Estimates, from a fitted model

For each compound: ML-estimated band-gap energy [eV]; ML-estimated volume per atom [Å³ per atom]; ML-estimated Debye temperature [kelvins]; ML-estimated enthalpy of formation [eV/at.]; ML-estimated highest zone-center phonon frequency [cm⁻¹]
hexagonal YbB0.5Al0.5O3 (P6_3/mcm) 3.9 10.3 520 -3.46 1042
Li2CdGePb2S6 2.3 22 223 -0.79 441
SrMnSeO 2.3 21 258 -2.09 512
Cs2Sc2Se5 1.5 30 178 -1.63 301
orthorhombic Nb2Na2SrS7 (Cmcm) 1.6 23 267 -1.38 420
Pt3K2S4 1.9 24 143 -0.76 382
orthorhombic Cu2GeSe2.44S0.56 (Imm2) 1.0 21 259 -0.31 349
Mg2.55Zn0.45P2 1.9 20 446 -0.78 355
Na0.92Ag0.08F 6.8 13.0 436 -2.79 333
Mn0.91Pb0.09Br2 4.4 28 158 -1.19 211
Ba2SrSb2 1.4 42 164 -1.17 128
BaBrCl 6.9 31 197 -2.83 174
Sb5ISe6.65S0.35 1.2 28 165 -0.25 248
TaYbBa2S6 1.5 25 237 -1.99 408
MgCa2As2 1.7 25 327 -1.19 293
Tb(InTe2)3 0.70 33 165 -0.71 189
Na0.7Ag0.3FeW2O8 2.1 12.3 369 -2.05 942
Li1.16Ag0.84SrGeS4 2.5 22 273 -1.17 448
TiGeO3 2.3 13.7 370 -2.50 739
La2.4Sc0.6AgSnS7 2.1 23 271 -1.69 398
Cu0.01Zn0.99F2 7.6 11.5 416 -2.64 518
K6Zr2P3Ag3S16 2.4 25 218 -1.06 571
La0.5Bi2.5BTeO9 2.9 14.0 296 -1.78 1101
Sc2BaS4 2.4 23 344 -2.31 373
K4Sn3As4PtSe16 1.4 29 161 -0.56 286
Na0.4Ag0.6YbO2 3.5 13.8 313 -2.62 599
TbTiNbO6 3.5 12.2 481 -3.37 864
hexagonal Li2.85Cs0.15N (P6/mmm) 2.0 12.8 519 -0.39 711
La2SeO6 4.6 14.4 373 -2.68 835
Bi0.1Sb1.9Te3 0.23 32 164 -0.13 162
PtBa2Rb2Br8 2.4 36 131 -1.84 208
YCdAgBi2Te6 0.51 31 165 -0.51 163